Approximate values from a learned model for materials that may not exist (not simulated directly):

the In₀.₃₇₅Al₀.₆₂₅As₀.₃₇₅P₀.₆₂₅–AlAsP (50% P) heterointerface, pseudomorphic on InP(110) was studied in ML-HSE06 + SOC (remark: this method failed a lab check), where its conduction band offset ΔEc (positive if lower in In₀.₃₇₅Al₀.₆₂₅As₀.₃₇₅P₀.₆₂₅) equals -0.2 eV.
Within ML-HSE06 + SOC, the AlSb–In₀.₇₅Al₀.₂₅As₀.₈₁₂₅P₀.₁₈₇₅ heterointerface, pseudomorphic on AlAs₀.₈₇₅Sb₀.₁₂₅(110) (remark: this method failed a lab check) is found to have a conduction band offset ΔEc (positive if lower in AlSb) of -0.1 eV.
Within ML-HSE06 + SOC, In0.25Ga0.75Sb/GaSb on InAs0.5P0.5(001) (remark: this method failed a lab check) is found to have a conduction band offset ΔEc (positive if lower in In₀.₂₅Ga₀.₇₅Sb) of 0.1 eV.
Within ML-HSE06 + SOC, the ZnO–AlGaN (56.25% Al) heterointerface, pseudomorphic on GaN(101̄0) (remark: this method failed a lab check) is found to have a conduction band offset ΔEc (positive if lower in ZnO) of 0.9 eV.
the MgSTe (12.5% Te)–In₀.₅Al₀.₅As₀.₃₇₅P₀.₆₂₅ heterointerface, pseudomorphic on GaAs(110) was studied in ML-HSE06 + SOC (remark: this method failed a lab check), where its conduction band offset ΔEc (positive if lower in MgS₀.₈₇₅Te₀.₁₂₅) equals -0.3 eV.
Within ML-HSE06 + SOC, the GaAsSb (93.75% Sb)–In₀.₃₁₂₅Al₀.₆₈₇₅As₀.₃₇₅Sb₀.₆₂₅ heterointerface, pseudomorphic on InP(001) (remark: this method failed a lab check) is found to have a conduction band offset ΔEc (positive if lower in GaAs₀.₀₆₂₅Sb₀.₉₃₇₅) of 0.1 eV.
Within ML-HSE06 + SOC, GaAs/GaP on GaAs(001) (remark: this method failed a lab check) is found to have a conduction band offset ΔEc (positive if lower in GaAs) of 0.0 eV.
Within ML-HSE06 + SOC, GaSb/Al0.875Ga0.125Sb on AlAs0.25Sb0.75(001) (remark: this method failed a lab check) is found to have a conduction band offset ΔEc (positive if lower in GaSb) of 0.2 eV.